Task: estimate the ML-DFT-HSE06 result for an Al-on-Sr antisite defect in orthorhombic Sr3Al2Hf3O12 [Pmm2] (remark: further charges may be stable).
Answer: transition level above valence band (+1/0) 4.83 eV